| Compound | Symmetry | System | Method | Result |
|---|---|---|---|---|
| VTi2Au6 | Immm | (100) surface | ML-DFT-r2SCAN | work function 4.62 eV |
| Bi2IrSe4Cl | C2/m | - | ML-r2SCAN+rVV10 | hole effective mass 0.63 m0 |